# Approximate values from a learned model for real and hypothetical materials (not calculations)

BaGeO3 (barium germanate) in #160, barium vacancy diffusion, ion charge: 2, path: the easiest by ML-HSE06 on a learned potential's paths => diffusion barrier 3.31 eV